Values estimated by a neural network for materials that may not exist (not first-principles results):

We ran ML-r2SCAN+U+rVV10 on RbCoBr3 [P6_3/mmc] (absolute temperature 300 K) and found that its percentage contribution of tunneling to thermal conductivity is 16.3.